Estimates for ideal, clean interfaces

At the estimated r2SCAN+rVV10 level, Imma BaPbO3(001) on Fm-3m Rb2Te(110) shows a work of separation of 1.1 J/m².